Surrogate-model predictions

ML-estimated r²SCAN+rVV10 run on I4/mmm TiH2(101) on Pnma IrSi(011) finished: W_sep = 2.34 J m⁻²
ML-estimated r²SCAN+rVV10 run on TaTe2(20-1) [C2/m]/TaSb2(10-1) [C2/m] interface finished: W_sep = 0.46 J m⁻²